Q: What does ML-r²SCAN give for the iridium–gallium anti-site defect pair in ordered IrGa₀.₇₅Al₀.₂₅ (space group Im3̄m, No. 229) (charge: 0)?
A: The energy to exchange two nearby atoms is 2.23 eV.

Task: estimate the ML-r²SCAN result for the iron–copper anti-site defect pair in Fe-Cu compound FeCu (space group P4/mmm, No. 123) (charge: 0).
Answer: energy to exchange two nearby atoms 0.25 eV

Q: What does ML-r²SCAN give for the aluminum–copper anti-site defect pair in Tb-Cu-Al compound Tb₃Cu₂Al₇ (space group R3̄m, No. 166) (charge: 0)?
A: The energy to exchange two nearby atoms is 0.50 eV.

Q: What does ML-r2SCAN+rVV10 give for the beryllium–antimony anti-site defect pair in magnesium beryllium antimonide MgBeSb (space group P6₃/mmc, No. 194) (charge: 0)?
A: The energy to exchange two nearby atoms is 1.91 eV.

Task: estimate the ML-r2SCAN+rVV10 result for Ge and Sn on each other's sites in SnGeSe2 (space group Pm) (charge: 0).
Answer: energy to exchange two nearby atoms -0.03 eV

Q: What does ML-r²SCAN give for the hafnium–yttrium anti-site defect pair in yttrium hafnium phosphide YHfP₂ (space group Pnma, No. 62) (charge: 0)?
A: The energy to exchange two nearby atoms is 1.03 eV.

Task: estimate the ML-r²SCAN result for the aluminum–chromium anti-site defect pair in Cr-Rh-Al compound CrRh₄Al₅ (space group Cmmm, No. 65) (charge: 0).
Answer: energy to exchange two nearby atoms 0.63 eV

Q: What does ML-r²SCAN give for Pt and Nb on each other's sites in Nb3Pt (space group Pm-3n) (charge: 0)?
A: The energy to exchange two nearby atoms is 0.72 eV.

Q: What does ML-r²SCAN give for the cobalt–silicon anti-site defect pair in hafnium cobalt silicide Hf₄Co₄Si₇ (space group I4/mmm, No. 139) (charge: 0)?
A: The energy to exchange two nearby atoms is 1.86 eV.

Q: What does ML-r²SCAN give for the strontium–indium anti-site defect pair in strontium scandium indium oxide Sr₅Sc₄In₆O₂₀ (space group P2₁/c, No. 14) (charge: 0)?
A: The energy to exchange two nearby atoms is 1.25 eV.

Q: What does ML-r²SCAN give for the gallium–magnesium anti-site defect pair in Mg-Pt-Ga compound MgPt₃Ga₃ (space group R3m, No. 160) (charge: 0)?
A: The energy to exchange two nearby atoms is 0.41 eV.

Q: What does ML-r²SCAN give for Ag and Ga on each other's sites in Mg6Ag3Ga (space group P21/m) (charge: 0)?
A: The energy to exchange two nearby atoms is -0.07 eV.

Q: What does ML-r²SCAN give for the calcium–titanium anti-site defect pair in CaTi(FeS₃)₂ (space group R3̄, No. 148) (charge: 0)?
A: The energy to exchange two nearby atoms is 1.70 eV.

Task: estimate the ML-r²SCAN result for the calcium–arsenic anti-site defect pair in Ca₆As₅N (space group R3̄c, No. 167) (charge: 0).
Answer: energy to exchange two nearby atoms 3.80 eV

Q: What does ML-r²SCAN give for the indium–gallium anti-site defect pair in Ba-Ga-Rh-In compound BaGaRhIn₃ (space group Pmma, No. 51) (charge: 0)?
A: The energy to exchange two nearby atoms is 0.27 eV.

Task: estimate the ML-r²SCAN result for S and N on each other's sites in Sr2N2S (space group I41/amd) (charge: 0).
Answer: energy to exchange two nearby atoms 4.31 eV

Task: estimate the ML-r²SCAN result for Sr and H on each other's sites in Sr2BN2H (space group Pnma) (charge: 0).
Answer: energy to exchange two nearby atoms 4.50 eV

Task: estimate the ML-r²SCAN result for Cu and Cd on each other's sites in Cu2CdIn2S5 (space group Cm) (charge: 0).
Answer: energy to exchange two nearby atoms 0.01 eV

Q: What does ML-r²SCAN give for the cobalt–rhodium anti-site defect pair in cobalt rhodium germanide Co₂RhGe (space group F4̄3m, No. 216) (charge: 0)?
A: The energy to exchange two nearby atoms is -0.06 eV.

Task: estimate the ML-r2SCAN+rVV10 result for the iron–silicon anti-site defect pair in calcium iron silicide CaFeSi (space group P4/nmm, No. 129) (charge: 0).
Answer: energy to exchange two nearby atoms 2.79 eV

Task: estimate the ML-r²SCAN result for the calcium–hafnium anti-site defect pair in calcium hafnium tin oxide CaHf₃Sn₂O₉ (space group P4/nnc, No. 126) (charge: 0).
Answer: energy to exchange two nearby atoms 1.78 eV

Q: What does ML-r²SCAN give for Os and Rh on each other's sites in OsRh (space group P4/mmm) (charge: 0)?
A: The energy to exchange two nearby atoms is 0.31 eV.

Q: What does ML-r2SCAN+rVV10 give for the sodium–tin anti-site defect pair in Na₃SnGe₂P₃ (space group Cm, No. 8) (charge: 0)?
A: The energy to exchange two nearby atoms is 1.06 eV.

Q: What does ML-r²SCAN give for the indium–scandium anti-site defect pair in La-Pt-In-Sc compound La₃PtIn₃Sc₂ (space group P6̄2m, No. 189) (charge: 0)?
A: The energy to exchange two nearby atoms is 1.20 eV.

Q: What does ML-r²SCAN give for the boron–rhodium anti-site defect pair in lanthanum rhodium boride LaRh₄B₄ (space group P4₂/nmc, No. 137) (charge: 0)?
A: The energy to exchange two nearby atoms is 2.34 eV.

Q: What does ML-r2SCAN+rVV10 give for Ba and In on each other's sites in Ba2FrInSe4 (space group P2/m) (charge: 0)?
A: The energy to exchange two nearby atoms is 0.50 eV.

Task: estimate the ML-r²SCAN result for Au and Ni on each other's sites in Ni7Au (space group Fm-3m) (charge: 0).
Answer: energy to exchange two nearby atoms -0.07 eV

Task: estimate the ML-r²SCAN result for the silver–tin anti-site defect pair in silver tin tungsten sulfide Ag₆SnWS₈ (space group F4̄3m, No. 216) (charge: 0).
Answer: energy to exchange two nearby atoms 2.15 eV

Task: estimate the ML-r²SCAN result for the aluminum–lanthanum anti-site defect pair in La-Al compound La₅Al₃ (space group P6₃/mcm, No. 193) (charge: 0).
Answer: energy to exchange two nearby atoms 1.10 eV

Task: estimate the ML-r²SCAN result for O and Ti on each other's sites in TiO2 (space group P42/mnm) (charge: 0).
Answer: energy to exchange two nearby atoms 10.85 eV

Task: estimate the ML-r2SCAN+U result for the zinc–thorium anti-site defect pair in zinc thorium fluoride ZnThF₆ (space group I4/mmm, No. 139) (charge: 0).
Answer: energy to exchange two nearby atoms 2.23 eV

Task: estimate the ML-r²SCAN result for the tantalum–molybdenum anti-site defect pair in tantalum molybdenum nitride Ta₃₅MoN₁₈ (space group Cm, No. 8) (charge: 0).
Answer: energy to exchange two nearby atoms -0.15 eV